Values estimated by a neural network for known or invented materials (not calculations):

Q: What does ML-r2SCAN with HSE06 band edges give for the Nb₃Os/O-terminated diamond(001) contact (remark: this method failed a lab check)?
A: The φ_Bn is 3.5 eV.

Task: estimate the ML-r2SCAN with HSE06 band edges result for PtTe2 on O-terminated diamond(110) (remark: this method failed a lab check).
Answer: φ_Bn 3.1 eV

Task: estimate the ML-r2SCAN with HSE06 band edges result for Ti4P3 on AlN(10-10) (remark: this method failed a lab check).
Answer: φ_Bn 2.5 eV

Task: estimate the ML-r2SCAN with HSE06 band edges result for the TaNi₃/Si(111) contact (remark: this method failed a lab check).
Answer: φ_Bn 0.6 eV

Q: What does ML-r2SCAN with HSE06 band edges give for Re2P on β-Ga2O3(001) (remark: this method failed a lab check)?
A: The φ_Bn is 0.7 eV.

Task: estimate the ML-r2SCAN with HSE06 band edges result for the VH₂/AlGaAs₂(001) contact (remark: this method failed a lab check).
Answer: φ_Bn 0.8 eV

Task: estimate the ML-r2SCAN with HSE06 band edges result for the NbGa₃/InP(001) contact (remark: this method failed a lab check).
Answer: φ_Bn 0.3 eV

Task: estimate the ML-r2SCAN with HSE06 band edges result for the La₃Se₄/Ga₂AsSb(001) contact (remark: this method failed a lab check).
Answer: φ_Bn 0.0 eV

Q: What does ML-r2SCAN with HSE06 band edges give for the Ta₂AlC/GaP(001) contact (remark: this method failed a lab check)?
A: The φ_Bn is 0.9 eV.

Q: What does ML-r2SCAN with HSE06 band edges give for the V₃Sn/F-terminated diamond(001) contact (remark: this method failed a lab check)?
A: The φ_Bn is 0.9 eV.

Task: estimate the ML-r2SCAN with HSE06 band edges result for the PdCoO₂/Si(111) contact (remark: this method failed a lab check).
Answer: φ_Bn 0.2 eV

Task: estimate the ML-r2SCAN with HSE06 band edges result for NbPtSi on 6H-SiC(000-1) (remark: this method failed a lab check).
Answer: φ_Bn 0.9 eV

Task: estimate the ML-r2SCAN with HSE06 band edges result for the InP₃/Ge(111) contact (remark: this method failed a lab check).
Answer: φ_Bn 0.5 eV

Q: What does ML-r2SCAN with HSE06 band edges give for NbAu2 on α-Ga2O3(0001) (remark: this method failed a lab check)?
A: The φ_Bn is 0.6 eV.

Task: estimate the ML-r2SCAN with HSE06 band edges result for the YTe/AlN(101̄0) contact (remark: this method failed a lab check).
Answer: φ_Bn 2.0 eV

Q: What does ML-r2SCAN with HSE06 band edges give for the NbPd₃/InGaP₂(110) contact (remark: this method failed a lab check)?
A: The φ_Bn is 0.8 eV.

Q: What does ML-r2SCAN with HSE06 band edges give for the ZrNi₃/Si(001) contact (remark: this method failed a lab check)?
A: The φ_Bn is 0.4 eV.

Task: estimate the ML-r2SCAN with HSE06 band edges result for the Pt₃Ga/diamond(001) contact (remark: this method failed a lab check).
Answer: φ_Bn 4.6 eV

Q: What does ML-r2SCAN with HSE06 band edges give for the Ti₂Ga/AlGaSb₂(001) contact (remark: this method failed a lab check)?
A: The φ_Bn is 0.5 eV.

Q: What does ML-r2SCAN with HSE06 band edges give for the LaIr₅/O-terminated diamond(001) contact (remark: this method failed a lab check)?
A: The φ_Bn is 3.6 eV.

Task: estimate the ML-r2SCAN with HSE06 band edges result for the TaS₂/c-BN(110) contact (remark: this method failed a lab check).
Answer: φ_Bn 3.4 eV

Q: What does ML-r2SCAN with HSE06 band edges give for the PtAl₂/AlP(110) contact (remark: this method failed a lab check)?
A: The φ_Bn is 0.8 eV.

Q: What does ML-r2SCAN with HSE06 band edges give for the LaIr₂/InP(001) contact (remark: this method failed a lab check)?
A: The φ_Bn is 0.1 eV.

Q: What does ML-r2SCAN with HSE06 band edges give for the TaMoN/6H-SiC(0001̄) contact (remark: this method failed a lab check)?
A: The φ_Bn is 1.1 eV.

Task: estimate the ML-r2SCAN with HSE06 band edges result for Sn on c-BN(110) (remark: this method failed a lab check).
Answer: φ_Bn 2.3 eV

Task: estimate the ML-r2SCAN with HSE06 band edges result for CoSi on AlGaN2(0001) (remark: this method failed a lab check).
Answer: φ_Bn 1.7 eV

Task: estimate the ML-r2SCAN with HSE06 band edges result for the V₅Si₃/GaAs(001) contact (remark: this method failed a lab check).
Answer: φ_Bn 0.6 eV

Q: What does ML-r2SCAN with HSE06 band edges give for the ScPd₃/GaP(001) contact (remark: this method failed a lab check)?
A: The φ_Bn is 1.0 eV.

Task: estimate the ML-r2SCAN with HSE06 band edges result for ZrNi2Si2 on AlGaAs2(001) (remark: this method failed a lab check).
Answer: φ_Bn 1.0 eV

Q: What does ML-r2SCAN with HSE06 band edges give for TiRu on Ga2AsP(001) (remark: this method failed a lab check)?
A: The φ_Bn is 0.9 eV.

Q: What does ML-r2SCAN with HSE06 band edges give for the Ca₂N/GaN(0001̄) contact (remark: this method failed a lab check)?
A: The φ_Bn is 1.7 eV.

Q: What does ML-r2SCAN with HSE06 band edges give for the Ta/SiGe(110) contact (remark: this method failed a lab check)?
A: The φ_Bn is 0.6 eV.